- Cu$_{2}$ZnGeTe$_{2}$S$_{2}$ (Pmn2$_{1}$), sulfur vacancy defect: ML-DD-RSH-CAM (remark: further charges may be stable) transition level above valence band (+1/0) 0.23 eV
- Cs$_{2}$Ta$_{2}$Al$_{4}$O$_{9}$ (P6$_{3}$/mmc), fluorine-for-oxygen substitution: ML-hybrid DFT (HSE06) (remark: further charges may be stable) transition level above valence band (+1/0) 1.49 eV